Machine-learning estimates, not calculations

F interstitial, q = +1 in WS2 (space group P63/mmc) (bulk 2H) was studied in surrogate HSE06, where its kinetic barrier to long-range diffusion equals 1.39 eV.

Within ML-predicted r2SCAN, the +2 state of Pt on interstitial sites in GaSb (zinc-blende) is found to have a hopping barrier for long-range diffusion of 0.77 eV.

Ba atom at an interstitial site [+2] in Al2O3 (space group R-3c) (corundum) was studied in ML-HSE06, where its long-range migration barrier equals 3.39 eV.

Within ML-predicted r2SCAN, the Cu_Si-V_Si pair in the +1 charge state in 4H-SiC is found to have a long-range migration barrier of 4.17 eV.

Within ML-HSE06, O-site Cl with an adjacent O vacancy with charge +3 in BeO (wurtzite) is found to have a migration enthalpy of 2.63 eV.

Within ML-predicted r2SCAN, diffusing Co interstitials [+1] in LaAlO3 (space group R-3c) (rhombohedral) is found to have an energy barrier for diffusion (excluding formation) of 2.14 eV.

Within ML-estimated HSE06, the Ti_Zn–V_Zn complex, q = -3 in zinc-blende ZnTe is found to have an activation energy for migration of 1.57 eV.

S migration by the interstitial mechanism in SiGe (space group F-43m) (ordered zinc-blende, charge +2) was studied in ML-estimated HSE06, where its migration barrier equals 1.61 eV.

Within estimated HSE06, molybdenum migration by the vacancy mechanism in AlN (space group P63mc) (wurtzite, on Al's site, paired with a vacancy of Al, charge 0) is found to have a migration enthalpy of 3.04 eV.

Vacancy-mediated Ga_Ge (V_Ge partner) [0] in germanium was studied in estimated r2SCAN, where its hopping barrier for long-range diffusion equals 0.86 eV.

Vacancy-mediated Fe_N (V_N partner) in TaN (WC-type) was studied in ML-estimated r2SCAN, where its migration enthalpy equals 4.77 eV.

Vacancy-mediated I_O (V_O partner) in charge state -1 in ZrO2 (monoclinic) was studied in ML-estimated HSE06, where its hopping barrier for long-range diffusion equals 3.27 eV.